ML-r2SCAN+rVV10 predicts that the (10-2) surface plane of C<sub>7</sub>H<sub>5</sub>FeNO<sub>5</sub> [P2<sub>1</sub>/c] has a valence band maximum below the vacuum level of 4.0 eV. ML-r²SCAN predicts that the (110) surface of CaBi2Nb2O9 [Cmc21] has a valence band maximum below the vacuum level of 6.5 eV. ML-r2SCAN+rVV10 predicts that the (110) surface plane of K<sub>2</sub>HgCd<sub>2</sub>Te<sub>4</sub> (potassium mercury cadmium telluride) [C2/c] has a valence band maximum below the vacuum level of 4.7 eV. ML-r²SCAN gives the (0001) surface plane of B<sub>2</sub>MoO<sub>6</sub> [P-3c1] a valence band maximum below the vacuum level of 8.4 eV. ML-r²SCAN predicts that the (42-1) surface plane of AuGaZrO<sub>4</sub> (gold gallium zirconium oxide) [C2/m] has a valence band maximum below the vacuum level of 5.6 eV. ML-r²SCAN predicts that the (012) surface plane of Ba<sub>3</sub>ZnO<sub>4</sub> (barium zinc oxide) [Pnma] has a valence band maximum below the vacuum level of 3.2 eV. ML-r2SCAN+rVV10 gives the (210) surface plane of ordered Mg<sub>0.8</sub>Hg<sub>0.2</sub>S [I-4] a valence band maximum below the vacuum level of 6.5 eV. ML-r2SCAN+rVV10 gives the (111) surface plane of CsNbN<sub>2</sub> (cesium niobium nitride) [Fd-3m] a valence band maximum below the vacuum level of 2.6 eV. ML-r²SCAN gives the (010) surface plane of CoMnGaS<sub>3</sub> (cobalt manganese gallium sulfide) [Cm] a valence band maximum below the vacuum level of 5.5 eV. ML-r2SCAN+rVV10 predicts that the (10-3) surface plane of CsCuO (cesium copper oxide) [P2<sub>1</sub>] has a valence band maximum below the vacuum level of 2.1 eV. ML-r2SCAN+rVV10 predicts that the (101) surface plane of CuCsS<sub>2</sub> (copper cesium sulfide) [I-42d] has a valence band maximum below the vacuum level of 3.4 eV. ML-r2SCAN+rVV10 gives the (141) surface plane of Fr<sub>2</sub>ZnSe<sub>2</sub> (francium zinc selenide) [Ibam] a valence band maximum below the vacuum level of 3.4 eV.